Calculated results with some random noise added

## monoclinic HfO2, empty O lattice site as a nearest neighbour of In substituting for Hf
approximate HSE06 results
binding energy (Fermi level at the conduction band's bottom): 1.62 eV

## wurtzite AlN, interstitial H beside Hf on the Al site
approximate HSE06 results
pair binding energy (Hf_Al(0) + H_i(-1) → Hf_Al–H_i(-1)): 1.05 eV

## alpha-Al2O3 (space group R-3c), nitrogen on the oxygen site paired with silicon at an aluminum site
approximate HSE06 results
binding energy (positive if they attract) (between neutral defects): 5.48 eV

## HfZrO4 (space group Pc), Si replacing a Hf atom next to a vacant Hf site, an ordered alloy
approximate HSE06 results
remark: Si_Hf–v_Hf(-4) may not be converged; v_Hf can rearrange into a lower defect
energy released by the reaction Si_Hf(0) + v_Hf(-4) → Si_Hf–v_Hf(-4): 1.25 eV